1. Ga13Sr3Mn2Si10HF10 [P4mm]: ML-DFT (r2SCAN) formation enthalpy -1.37 eV per atom